| Formula | Symmetry | Method | Remark | Result |
|---|---|---|---|---|
| monoclinic K2V8O21 | C2/m, No. 12 | ML-r²SCAN | - | average electron effective mass 1.58 m₀ |
| a-Sb14Ge3Te59Se24 | - | ML-r²SCAN+D3 | a learned potential made the glass | energy of formation (E_form) 0.02 eV per atom |
| tetragonal YV2B4 | I4/m, No. 87 | ML-r²SCAN | - | bulk modulus 206 GPa |
| tetragonal Sc4Fe6Ge3Mo2O24 | I4_1/amd, No. 141 | ML-r²SCAN+U | - | average electron effective mass 8.4 m₀ |